A fitted model's guesses (not simulated directly)

CaLaAu2 (P2_1/m, #11) | ML-r2SCAN | atomisation energy per atom including spin-orbit effects: 4.2 eV/atom
Ag2TeF (P4/mmm) | ML-r2SCAN | atomisation energy per atom including spin-orbit effects: 2.8 eV/atom
Sr2Nb3In2Sn (Amm2, #38) | ML-r2SCAN | atomisation energy per atom including spin-orbit effects: 4.0 eV/atom
TiV9Mo6W8 (P-42m, #111) | ML-r2SCAN | atomisation energy per atom including spin-orbit effects: 6.0 eV/atom
Zr3Ir2PdGe3 (P-62m) | ML-r2SCAN | atomisation energy per atom including spin-orbit effects: 5.9 eV/atom
NiCuHgF6 (C2, #5) | ML-r2SCAN | atomisation energy per atom including spin-orbit effects: 3.4 eV/atom
C2H3CuN4S (P2_1/c, #14) | ML-r²SCAN+rVV10 | atomisation energy per atom including spin-orbit effects: 4.4 eV/atom
Mg8Sc4AgGe3 (P4/mmm, #123) | ML-r2SCAN | atomisation energy per atom including spin-orbit effects: 3.1 eV/atom